{"compound": "RaGd2ZnO5", "space_group": "Pnma", "system": "T/K = 300", "method": "ML-r2SCAN meta-GGA", "lattice component of thermal conductivity (κl) [W/(m·K)]": 2.80}
{"compound": "Mg3Mn2C3O10", "space_group": "Cmc21", "system": "T/K = 300", "method": "ML-r2SCAN meta-GGA", "lattice component of thermal conductivity (κl) [W/(m·K)]": 4.4}
{"compound": "CeTiO4", "space_group": "I41/amd", "system": "at 300 K", "method": "ML-r2SCAN+U", "lattice component of thermal conductivity (κl) [W/(m·K)]": 7.5}
{"compound": "Mg2CdHgO4", "space_group": "P1", "system": "T/K = 300", "method": "ML-r2SCAN meta-GGA", "lattice component of thermal conductivity (κl) [W/(m·K)]": 5.2}